{"compound": "platinum monogermanide/β-Ga₂O₃ (100) interface", "method": "ML-r2SCAN with HSE06 band edges", "remark": "this method failed a lab check", "hole barrier [eV]": 3.49}
{"compound": "YTe on H-terminated diamond(111)", "method": "ML-r2SCAN with HSE06 band edges", "remark": "this method failed a lab check", "hole barrier [eV]": 1.12}
{"compound": "Be2Fe on Si(001)", "method": "ML-r2SCAN with HSE06 band edges", "remark": "this method failed a lab check", "hole barrier [eV]": 0.65}
{"compound": "Au2Bi on AlN(000-1)", "method": "ML-r2SCAN with HSE06 band edges", "remark": "this method failed a lab check", "hole barrier [eV]": 2.06}
{"compound": "osmium diboride/zinc oxide (101̄0) interface", "method": "ML-r2SCAN with HSE06 band edges", "remark": "this method failed a lab check", "hole barrier [eV]": 2.72}
{"compound": "Fe3Ga on Si(110), with segregated Er", "method": "ML-r2SCAN with HSE06 band edges", "remark": "this method failed a lab check; 4f levels left out", "hole barrier [eV]": 0.82}
{"compound": "ZrNi3 on H-terminated diamond(001)", "method": "ML-r2SCAN with HSE06 band edges", "remark": "this method failed a lab check", "hole barrier [eV]": 0.96}
{"compound": "lanthanum dicarbide/Ga₂AsSb (001) interface", "method": "ML-r2SCAN with HSE06 band edges", "remark": "this method failed a lab check", "hole barrier [eV]": 0.56}
{"compound": "LaIr₂/gallium nitride (0001̄) interface", "method": "ML-r2SCAN with HSE06 band edges", "remark": "this method failed a lab check", "hole barrier [eV]": 1.75}
{"compound": "NbN on GaP(110)", "method": "ML-r2SCAN with HSE06 band edges", "remark": "this method failed a lab check", "hole barrier [eV]": 0.95}
{"compound": "zinc/aluminum nitride (101̄0) interface", "method": "ML-r2SCAN with HSE06 band edges", "remark": "this method failed a lab check", "hole barrier [eV]": 3.01}
{"compound": "TiNi₃/InGaP₂ (001) interface", "method": "ML-r2SCAN with HSE06 band edges", "remark": "this method failed a lab check", "hole barrier [eV]": 0.95}
{"compound": "ZrMo2 on In2AsP(001)", "method": "ML-r2SCAN with HSE06 band edges", "remark": "this method failed a lab check", "hole barrier [eV]": 0.87}
{"compound": "YPb₂/aluminum nitride (0001̄) interface", "method": "ML-r2SCAN with HSE06 band edges", "remark": "this method failed a lab check", "hole barrier [eV]": 3.18}
{"compound": "erbium arsenide/H-terminated diamond (110) interface", "method": "ML-r2SCAN with HSE06 band edges", "remark": "this method failed a lab check; 4f levels left out", "hole barrier [eV]": 0.86}
{"compound": "YRh on 4H-SiC(0001)", "method": "ML-r2SCAN with HSE06 band edges", "remark": "this method failed a lab check", "hole barrier [eV]": 1.79}
{"compound": "Hf2Pd on c-BN(001)", "method": "ML-r2SCAN with HSE06 band edges", "remark": "this method failed a lab check", "hole barrier [eV]": 2.67}
{"compound": "Pd₅In₃/gallium nitride (0001) interface", "method": "ML-r2SCAN with HSE06 band edges", "remark": "this method failed a lab check", "hole barrier [eV]": 2.13}
{"compound": "MgIn/aluminum nitride (0001̄) interface", "method": "ML-r2SCAN with HSE06 band edges", "remark": "this method failed a lab check", "hole barrier [eV]": 3.33}
{"compound": "Hf₅Si₃/3C-SiC (001) interface", "method": "ML-r2SCAN with HSE06 band edges", "remark": "this method failed a lab check", "hole barrier [eV]": 1.83}
{"compound": "LaGa₂/AlGaSb₂ (001) interface", "method": "ML-r2SCAN with HSE06 band edges", "remark": "this method failed a lab check", "hole barrier [eV]": 0.61}
{"compound": "ZrGa₂/aluminum nitride (101̄0) interface", "method": "ML-r2SCAN with HSE06 band edges", "remark": "this method failed a lab check", "hole barrier [eV]": 3.22}
{"compound": "Yb₃Ge₅/zinc oxide (0001̄) interface", "method": "ML-r2SCAN with HSE06 band edges", "remark": "this method failed a lab check", "hole barrier [eV]": 2.47}
{"compound": "HfC on AlAs(110)", "method": "ML-r2SCAN with HSE06 band edges", "remark": "this method failed a lab check", "hole barrier [eV]": 1.31}
{"compound": "Ta2Co on 4H-SiC(0001)", "method": "ML-r2SCAN with HSE06 band edges", "remark": "this method failed a lab check", "hole barrier [eV]": 2.02}
{"compound": "ZrCu₅/silicon (001) interface, with segregated Se", "method": "ML-r2SCAN with HSE06 band edges", "remark": "this method failed a lab check", "hole barrier [eV]": 0.88}
{"compound": "PdCu₃/indium phosphide (110) interface", "method": "ML-r2SCAN with HSE06 band edges", "remark": "this method failed a lab check", "hole barrier [eV]": 0.96}
{"compound": "ZrIr₃/c-BN (110) interface", "method": "ML-r2SCAN with HSE06 band edges", "remark": "this method failed a lab check", "hole barrier [eV]": 2.71}
{"compound": "VPt2 on 3C-SiC(001)", "method": "ML-r2SCAN with HSE06 band edges", "remark": "this method failed a lab check", "hole barrier [eV]": 1.46}
{"compound": "Mg₂Cu/β-Ga₂O₃ (2̄01) interface", "method": "ML-r2SCAN with HSE06 band edges", "remark": "this method failed a lab check", "hole barrier [eV]": 4.49}
{"compound": "Co on O-terminated diamond(110)", "method": "ML-r2SCAN with HSE06 band edges", "remark": "this method failed a lab check", "hole barrier [eV]": 1.83}
{"compound": "ZrOs/silicon (110) interface", "method": "ML-r2SCAN with HSE06 band edges", "remark": "this method failed a lab check", "hole barrier [eV]": 0.76}